Estimated by a model fitted to DFT

Compound & Case & Method & Defect-pair binding energy for Nb_Si(0) + K_i(+1) → Nb_Si–K_i(+1) [eV] \\
\hline
α-quartz SiO2 & Nb substituting for Si and an interstitial K atom side by side & ML-predicted HSE06 & 0.33 \\